Surrogate-model predictions

- α-Al2O3, Ga_O-C_i complex: surrogate HSE06 (remark: shallow levels aren't counted) position of the +1/0 level above the VBM 3.92 eV
- monoclinic Ga2O3, fluorine interstitial beside substitutional silver on the gallium sublattice: ML-estimated HSE06 (remark: shallow levels aren't counted) thermodynamic -1/-2 level above the valence band 2.2 eV
- HfZrO4 [Pc], B_Zr-V_Hf pair, an ordered alloy: estimated HSE06 (remark: shallow levels aren't counted) transition level above valence band (-3/-5) 2.16 eV
- bixbyite In2O3, first-neighbour pair formed by the In monovacancy and Be occupying one In site: estimated HSE06 (remark: shallow levels aren't counted) 0/-1 charge-state transition energy above the VBM 1.72 eV
- α-GaN, C_Ga-Te_N pair: ML-estimated HSE06 (remark: shallow levels aren't counted) +1/0 thermodynamic level (from VBM) 3.07 eV
- 4H-SiC, La substituting for Si adjacent to Na at an interstitial site: ML-predicted HSE06 (remark: shallow levels aren't counted) +1/0 charge-state transition energy above the VBM 0.69 eV
- m-HfO2, Na_i interstitial beside lutetium replacing a hafnium atom: surrogate HSE06 (remark: shallow levels aren't counted) position of the +1/0 level above the VBM 0.29 eV
- monoclinic ZrO2, 1NN complex of a vacancy left by a missing Zr atom with B substituting for Zr: ML-estimated HSE06 (remark: shallow levels aren't counted) transition level above valence band (-1/-3) 2.02 eV